A fitted model's guesses for known or invented materials (not first-principles results):

* monoclinic Mg<sub>6</sub>IrSe<sub>2</sub> (space group #12): ML-r2SCAN+rVV10 Im ε<sub>inter</sub> at ħω = 0.75 eV 12.5
* trigonal Bi<sub>8</sub>Te<sub>3</sub>Ru<sub>2</sub>Pt<sub>6</sub>S<sub>5</sub> (space group #164): ML-r2SCAN+rVV10 Im ε<sub>inter</sub> at ħω = 0.75 eV 28.6
* orthorhombic BaPd<sub>2</sub>Li<sub>5</sub> (space group #71): ML-r2SCAN Im ε<sub>inter</sub> at ħω = 0.75 eV 39.8
* tetragonal Sc<sub>2</sub>Pt<sub>2</sub>In (space group #127): ML-r2SCAN Im ε<sub>inter</sub> at ħω = 0.75 eV 58